Estimates, from a fitted model

# ML-estimated thermal conductivity κ [W/(m K)]; ML-estimated Debye temperature [K]; ML-estimated highest zone-center phonon frequency [cm⁻¹]; ML-estimated enthalpy of formation [eV atom⁻¹]; ML-estimated mean atomic volume [Å^3]
TiPtAs: 3.1 274 300 -0.8 15.68
Zr0.87Ti0.13CoSb: 11 394 270 -0.77 18.41
CuCo0.1Sn1.9S4: 1.3 263 350 -0.49 21.0
KPrW1.88Mo0.12O8: 2.4 307 940 -2.7 14.05
Cs2Li3Au3Cl14: 0.77 138 400 -1.2 26.6
Ta0.6Nb1.4PdO6: 3.8 432 890 -2.4 11.82
SrZnInF7: 1.5 318 570 -3.1 13.69
LaSbSe2Te (#129): 0.9 188 190 -1.2 29.3
SrFPbBi0.9Au0.1S3: 0.73 208 350 -1.4 23.7
Zn0.84Be0.01Hg0.03Mg0.12Se: 2.5 260 360 -0.9 23.2
Sc2BeS4: 4.0 424 520 -1.9 19.33
Te2As0.5P1.5O9: 2.3 366 1100 -1.7 13.28
Ti4SiS8: 1.6 391 500 -1.4 18.35
ZrS5 (#63): 4.9 231 520 -0.9 22.2
VSi0.02C0.98: 36 924 640 -0.54 9.34
AgCoH4Cl3O2 (Pcca): 1.0 226 2400 -1.0 14.34